{"formula": "AgGeTeS", "sg": "Cm", "xc": "ML-r2SCAN+rVV10", "reflectance at 650 nm [%]": 32.0}
{"formula": "Au5Cu6Fe12La6", "sg": "No. 25", "xc": "ML-r²SCAN", "reflectance at 650 nm [%]": 56.2}
{"formula": "AuTi2N", "sg": "No. 166", "xc": "ML-r²SCAN", "reflectance at 650 nm [%]": 56.9}
{"formula": "Mg3ZrNi8", "sg": "Amm2", "xc": "ML-r²SCAN", "reflectance at 650 nm [%]": 64.6}